Q: What does ML-r2SCAN+rVV10 give for hexagonal VB2(10-12)/orthorhombic PbZrO3(001) (remark: this method failed a lab check)?
A: The work of interfacial separation is 2.5 J m-2.

Task: estimate the ML-r2SCAN with HSE06 band edges result for the O self-interstitial in Mg5CaO6 (C2/m, no. 12) (remark: further charges may be stable).
Answer: (0/−1) thermodynamic transition level above the valence band edge 3.8 eV

Task: estimate the ML-r2SCAN result for the (0001) surface of Zr2O (P-6m2).
Answer: meta-GGA (r2SCAN) adsorption energy for *F -2.9 eV

Q: What does ML-r2SCAN give for a-SiO2/(W,Nb)Ox/a-HfO2 (W:Nb = 75:25 in the interlayer) (remark: a learned potential made the glass; this method failed a lab check; the HfO2 is largely crystalline)?
A: The shift in threshold voltage is -0.20 V.

Q: What does ML-r2SCAN+rVV10 with HSE06 band edges give for Fm-3m Cu(111) on R3m RbBrO3(11-20), fit 2 (remark: this method failed a lab check)?
A: The Schottky barrier Φn is 1.4 eV.

Q: What does ML-r2SCAN give for LaLuO3 (Cm, no. 8) (temperature: 300)?
A: The mean κ_lat at 300 K with no phonon–isotope scattering (r2SCAN phonon BTE) is 4 W/(m·K).

Q: What does ML-r2SCAN+rVV10 give for C9H9MgNO2S (P-1, no. 2)?
A: The me* is 6 m₀.

Q: What does ML-r2SCAN+U+rVV10 give for a (111) slab of CuMn2AlO6 (P1, no. 1)?
A: The ionization energy is 6.3 eV.

Task: estimate the ML-r2SCAN result for ScSe on InAlAs2(110).
Answer: interfacial energy γ 0.1 J m-2

Q: What does ML-r2SCAN give for Au3Tl on amorphous ZrO2 with 4.5 O/nm² between them (remark: a learned potential made the glass; this method failed a lab check)?
A: The metal gate effective work function is 5.6 eV.

Task: estimate the ML-r2SCAN+rVV10 result for NaSn(HPO4)F (Pnma, no. 62).
Answer: me* 1.0 m₀

Task: estimate the ML-r2SCAN result for GaAu (Pm-3m, no. 221).
Answer: ħω_p (r²SCAN) 8.9 eV

Task: estimate the ML-r2SCAN+rVV10 result for K2MnP2S7 (P-1, no. 2).
Answer: effective mass of a hole (m*h) 5 m₀

Q: What does ML-r2SCAN give for a neutral As vacancy in ZnSiAsP (I212121) (As-rich)?
A: The formation enthalpy is 3.1 eV.

Task: estimate the ML-r2SCAN+rVV10 result for bilayer Zr5P2Te4 (remark: this method failed a lab check).
Answer: interlayer separation energy 0.38 J m-2

Task: estimate the ML-r2SCAN+rVV10 result for CrSI (P21/m, no. 11).
Answer: shear modulus G 20 GPa